At the ML-HSE06 + SOC level, Si0.03125Ge0.96875/InP on InP(001) (remark: this method failed a lab check) shows a conduction band offset of the second layer with respect to the first layer of 0.18 eV.
According to ML-r²SCAN+rVV10, Sn2TeSe in #2 has an effective mass of electrons of 0.215 m0.
According to ML-r2SCAN, a (010)-oriented surface of HfTa2Si in #63 has a surface energy γ of 2.49 J m-2.
At the ML-r2SCAN level, a dilute Fe solute in Sn in I41/amd shows a solution energy relative to the elemental solute of 1.41 eV.
At the ML-r²SCAN+rVV10 level, a (110)-oriented surface of CaO in #225 (from the bulk band edges) shows an ionisation energy of 4.48 eV.
According to ML-r2SCAN, the (111) surface of MoHg6 in Pmm2 has a surface energy γ of 0.47 J m-2.
According to ML-r²SCAN+rVV10, a-AlSiON (25.2 at.% Al, 18.2 at.% Si, 21.5 at.% O and 35.1 at.% N) (remark: a learned potential made the glass) has a formation energy per atom of -1.90 eV per atom.
At the ML-r²SCAN+rVV10 with HSE06 band edges level, CdTe (110) (F-43m)/La2TiO5 (001) (Pnma) shows a valence band offset of the film with respect to the substrate of 1.81 eV.
At the ML-HSE06 level, NiGeP12Pt4 in #11 shows a predicted E_gap of 0.15 eV.
At the ML-r²SCAN with HSE06 band edges level, VPt2 on c-BN (110) (remark: this method failed a lab check) shows an Ec − EF at the interface of 3.23 eV.
According to an ML model of the study of adsorption in HSE06 (starting from r²SCAN's structures), a (0001)-oriented surface of VTaGaSn in #164 has an E_ads(N) from HSE06 of -1.08 eV.
At the ML-HSE06 level, S on the Np site in Na3Y3NpS8 in #166 (remark: further charges may be stable) shows an acceptor level (0/-) above Ev of 1.60 eV.
At the ML-DD-r²SCANH with spin-orbit coupling level, Ir2Si3Se3 in R-3 shows a predicted E_gap of 1.57 eV.
At the ML-r2SCAN level, amorphous tungsten zinc gallium oxide (Zn/(W+Zn+Ga) = 0.35, Ga/(W+Zn+Ga) = 0.22) (remark: a learned potential made the glass) shows a static dielectric constant ε0 of 10.6.
At the ML-r2SCAN level, MoFe14Ge in #65 shows an intrinsic resistivity at 300 K of 38.5 μΩ cm.
According to ML-HSE06, Na2TlCuIBr3 in #2 has a predicted E_gap of 3.34 eV.
At the ML-r2SCAN level, Cu16Fe7InSn8Se32 in #121 shows a predicted E_gap of 0.00 eV.
According to an ML model of a dielectric-dependent hybrid + SOC, the PbGeO3/PbTixGe1−xO3 (x = 0.75) interface, (001) orientation, at the in-plane lattice constant of LaAl0.75Lu0.25O3 (remark: this method failed a lab check) has a conduction band offset of the second layer with respect to the first layer of 1.82 eV.
According to ML-r²SCAN+D4, a (001)-oriented surface of ScSeBr in #59 has an ionisation energy of 6.50 eV.
According to ML-r²SCAN+U, KBi(SO4)2 in #155 has an effective mass of electrons of 1.95 m0.
At the ML-HSE06 level, BaHfTe3 in #148 shows a predicted E_gap of 1.45 eV.
At the ML-r2SCAN level, AlRhNiFe in #25 shows a predicted E_gap of 0.00 eV.
At the ML-r²SCAN+rVV10 with HSE06 band edges level, TiO2 (100) (P42/mnm)/Xe (100) (Fm-3m) shows a valence band offset of the film with respect to the substrate of -0.30 eV.
According to ML-r2SCAN, a dilute Sr solute in Mo in Im-3m has a solution energy relative to the elemental solute of 4.84 eV.